Formula	Space group	System	Functional	Remark	Result
GaTc₃Sr₂	P6₃/mmc	-	ML-r2SCAN, quasi-harmonic to first order	-	r²SCAN orientation-averaged coefficient of linear thermal expansion at 300 K 11.6 ppm/K
43MgO·34SiO₂·23GeO₂ glass	-	-	ML-r2SCAN with HSE06's shift	a learned potential made the glass; this method failed a lab check	predicted Tauc bandgap Eg 4.94 eV
amorphous Ti47Hf25Zr21Ta7 oxide	-	-	ML-r2SCAN meta-GGA	a learned potential made the glass	static relative permittivity 24.4
Mo₂Cu₃O₉	P2₁/m	-	ML-r2SCAN meta-GGA	-	effective mass of a hole (m*h) 13.4 mₑ
Cd₃CoNi₅	I4mm	-	ML-r2SCAN meta-GGA	-	K0 137 GPa
P63/mmc Mg(0001) on Fm-3m Na2Te(110), fit 2	-	-	ML-r2SCAN+rVV10 with HSE06 band edges	this method failed a lab check	barrier height ΦBn 0.58 eV
Nb₃C₂As(0001) surface	P6₃/mmc	-	ML-DFT (PBEsol)	-	vacuum work function 5.33 eV
amorphous Ta70N30 at 2.450 g/cm³	-	-	ML-r2SCAN+rVV10	a learned potential made the glass	Young's modulus E 257 GPa
MgBeSn2P4	I-4	Al on Mg's site	ML-HSE06 hybrid DFT	further charges may be stable	(+1/0) thermodynamic transition level above the valence band edge 1.87 eV
bilayer MoVCl5	-	-	ML-r2SCAN+rVV10	this method failed a lab check	ideal work of separation 0.212 J/m²
41.9Al₂O₃·41.2GeO₂·11.8TiO₂·5.1Y₂O₃ glass	-	-	ML-r2SCAN meta-GGA	a learned potential made the glass	formation energy per atom -2.87 eV/atom
ZrO₀.₄₉₄N₁.₀₀₄ glass	-	-	ML-r2SCAN+rVV10	a learned potential made the glass	formation energy per atom -2.31 eV/atom
Co₈ZrSc₃(101̄1) surface	R3m	-	ML-r2SCAN meta-GGA	-	vacuum work function 3.26 eV
YIr/Si (111) Schottky junction	-	-	ML-r2SCAN meta-GGA	-	interfacial energy γ -0.27 J/m²
Ca₂Na₃ClF₆	R3̄c	missing F atom (v_F)	ML-HSE06 hybrid DFT	further charges may be stable	(0/−1) thermodynamic transition level above the valence band edge 7.26 eV
Si₀.₉₁Zr₀.₀₉O₁.₀₆₃N₀.₆₂₄ glass	-	-	ML-r2SCAN+rVV10	a learned potential made the glass	formation energy per atom -2.21 eV/atom
ZrH on 4H-SiC(000-1)	-	-	ML-r2SCAN with HSE06 band edges	this method failed a lab check	barrier height ΦBn 1.51 eV
V₂ZnO₄	I4₁/a	neutral missing vanadium atom (Va_V), vanadium-rich environment	ML-r2SCAN+U	-	E_f 4.20 eV
Fm-3m SrO(100) on Fm-3m PbSe(110)	-	-	ML-r2SCAN+rVV10 with HSE06 band edges	-	valence band offset of SrO with respect to PbSe -1.62 eV
Cr₂BiAgO₈	P3̄m1	missing Ag atom (v_Ag), growth conditions giving the lowest defect formation energy	ML-r2SCAN with HSE06 band edges	further charges may be stable	formation energy for EF in the middle of the band gap 0.58 eV
Pd₁₂Cr₃V	P4/mmm	-	ML-r2SCAN meta-GGA	-	predicted bandgap energy 0.00 eV
Y5Ni2P	I4/mcm	-	ML-r2SCAN meta-GGA	-	plasma energy ħω_p 2.02 eV
MnNaCs₃Cl₆	R3̄c	-	ML-r2SCAN+U+rVV10 and HSE06	-	electronic dielectric constant 2.67
MoO(SO4)	P4/n	(101) surface	ML-r2SCAN meta-GGA	-	ionisation energy 6.53 eV